# Approximate values from a learned model for known or invented materials

We ran ML-r2SCAN meta-GGA on YScIr2Pd4 (Pmm2) and found that its resistivity–mean free path product (ρλ) is 14.4 ×10⁻¹⁶ Ω m².
We ran ML-r2SCAN meta-GGA on Sc5Rh4Au (P4/mmm, tetragonal) and found that its resistivity–mean free path product (ρλ) is 15.9 ×10⁻¹⁶ Ω m².
When VIr2Al3 (P4/mmm) is calculated with ML-r2SCAN meta-GGA, the resistivity–mean free path product (ρλ) is 23.7 ×10⁻¹⁶ Ω m².
When Zn13Al2 (P-1, triclinic) is calculated with ML-r2SCAN meta-GGA, the resistivity–mean free path product (ρλ) is 10.0 ×10⁻¹⁶ Ω m².
When Zn4Co2Pd (R-3m, rhombohedral) is calculated with ML-r2SCAN meta-GGA, the resistivity–mean free path product (ρλ) is 15.3 ×10⁻¹⁶ Ω m².
When BaSn2FeGe (Imm2, orthorhombic) is calculated with ML-r2SCAN meta-GGA, the resistivity–mean free path product (ρλ) is 36.3 ×10⁻¹⁶ Ω m².
We ran ML-r2SCAN meta-GGA on CaMgIn2Ge (Cmcm, orthorhombic) and found that its resistivity–mean free path product (ρλ) is 23.0 ×10⁻¹⁶ Ω m².
We ran ML-r2SCAN meta-GGA on ZrCo2Fe10 (C2/m, monoclinic) and found that its resistivity–mean free path product (ρλ) is 15.1 ×10⁻¹⁶ Ω m².
When NbNiPt6 (Fmmm) is calculated with ML-r2SCAN meta-GGA, the resistivity–mean free path product (ρλ) is 12.5 ×10⁻¹⁶ Ω m².
We ran ML-r2SCAN meta-GGA on CrCo12B6 (R-3m) and found that its resistivity–mean free path product (ρλ) is 16.3 ×10⁻¹⁶ Ω m².
We ran ML-r2SCAN meta-GGA on Zn2MoAs3 (Cmc2_1, orthorhombic) and found that its resistivity–mean free path product (ρλ) is 33.9 ×10⁻¹⁶ Ω m².
We ran ML-r2SCAN meta-GGA on La2AuGa6 (Fm-3m, cubic) and found that its resistivity–mean free path product (ρλ) is 20.2 ×10⁻¹⁶ Ω m².
When Ag3MnI2F6 (I4/mmm, tetragonal) is calculated with ML-r2SCAN+U, the resistivity–mean free path product (ρλ) is 41.3 ×10⁻¹⁶ Ω m².
We ran ML-r2SCAN+rVV10 on Ba16Ca4Rh6N2ClF2 (R-3m) and found that its resistivity–mean free path product (ρλ) is 58.1 ×10⁻¹⁶ Ω m².
When Y3Ag5B2Pt4Rh3 (P-1, triclinic) is calculated with ML-r2SCAN meta-GGA, the resistivity–mean free path product (ρλ) is 22.4 ×10⁻¹⁶ Ω m².
When Rh3Pd2Al9 (Immm, orthorhombic) is calculated with ML-r2SCAN meta-GGA, the resistivity–mean free path product (ρλ) is 18.1 ×10⁻¹⁶ Ω m².
When La6MgGa5 (Immm, orthorhombic) is calculated with ML-r2SCAN meta-GGA, the resistivity–mean free path product (ρλ) is 28.0 ×10⁻¹⁶ Ω m².
We ran ML-r2SCAN meta-GGA on Sc4Ti5MoC7S (P4/mmm, tetragonal) and found that its resistivity–mean free path product (ρλ) is 23.1 ×10⁻¹⁶ Ω m².
When Sr2Pt3CuSi4 (P-4m2) is calculated with ML-r2SCAN meta-GGA, the resistivity–mean free path product (ρλ) is 13.8 ×10⁻¹⁶ Ω m².
We ran ML-r2SCAN meta-GGA on Hf3MgScNi2Ge5 (Pm, monoclinic) and found that its resistivity–mean free path product (ρλ) is 31.0 ×10⁻¹⁶ Ω m².
We ran ML-r2SCAN+rVV10 on La4PtNi3 (Cmmm) and found that its resistivity–mean free path product (ρλ) is 14.0 ×10⁻¹⁶ Ω m².
We ran ML-r2SCAN meta-GGA on Ca3CeAl31ZnCu6 (Pmma, orthorhombic) and found that its resistivity–mean free path product (ρλ) is 21.8 ×10⁻¹⁶ Ω m².
When Ca5Pd6 (Cmmm, orthorhombic) is calculated with ML-r2SCAN meta-GGA, the resistivity–mean free path product (ρλ) is 27.4 ×10⁻¹⁶ Ω m².
When Mn2Fe3Co (P6_3/mmc, hexagonal) is calculated with ML-r2SCAN meta-GGA, the resistivity–mean free path product (ρλ) is 14.7 ×10⁻¹⁶ Ω m².